To the reader: each result here is what a machine-learned model estimates the named functional would give, not a calculation or measurement. Some random noise has been added.

In the case of Sc at an interstitial site and the Co interstitial in adjacent positions in the α-Al2O3 lattice, the neutral-pair binding energy from ML-predicted HSE06 is about 1.98 eV.
According to ML-predicted HSE06, the defect-defect binding energy for S substituting for Se paired with one Cr atom in place of a host W atom at nearest-neighbour distance in monolayer WSe2 (remark: all defects neutral) equals 0.75 eV.
Here the pair binding strength (energy by which the neutral pair lies below its separate neutral constituents) for the first-neighbour pair formed by P occupying one Zn site and the V_In defect in InGaZnO4 is given by ML-predicted HSE06 as about 5.8 eV.
For the 1NN complex of a single Co adatom with Cu on the Mo sublattice in monolayer MoS2 (remark: all defects neutral), the defect-pair binding energy expected from ML-predicted HSE06 is about 3.5 eV.
The ML-predicted HSE06 value of the pair stabilization energy (energy saved by combining two neutral defects into a neutral complex) for the nearest-neighbour pair of an interstitial Ti atom and H occupying one O site in quartz-type GeO2 is about 1.0 eV.
Modelling a complex of Cd at a site normally held by Al and substitutional Cl on the As site at nearest-neighbour separation in AlAs with ML-predicted HSE06, one finds that the association energy (energy released on pairing, with all species neutral) is 2.4 eV.
The value we adopt for the ML-predicted HSE06 binding energy (cost of moving the two defects far apart, all species neutral) of a defect pair in AlAs with Ru at an interstitial site next to one O atom in place of a host As atom is 1.27 eV.
The predicted binding energy (cost of moving the two defects far apart, all species neutral) for S on the Te sublattice and Sn substituting for Zn on neighbouring sites in zinc-blende ZnTe, using ML-predicted HSE06, is 1.0 eV.
Checked the ML-predicted HSE06 pair binding strength (energy by which the neutral pair lies below its separate neutral constituents) for a single vanadium atom replacing Zr and interstitial Sc side by side in ZrO2 (P21/c) and got about 2.60 eV.
For the first-neighbour pair formed by one Pd atom in place of a host Si atom and Sb at a site normally held by C in 3C-SiC (remark: all defects neutral), the defect-defect binding energy at the ML-predicted HSE06 level of theory is 3.41 eV.
For the pair binding energy (energy of the isolated neutral defects minus that of the neutral pair) for Cl at a site normally held by O immediately neighbouring one H atom in place of a host O atom in TiO2 (I41/amd), the ML-predicted HSE06 value is 1.3 eV.
Within the ML-predicted HSE06 approximation, the pair binding energy (energy of the isolated neutral defects minus that of the neutral pair) for the nearest-neighbour pair of a single As atom replacing N and Cr at an interstitial site in BN (F-43m) takes the value 0.8 eV.
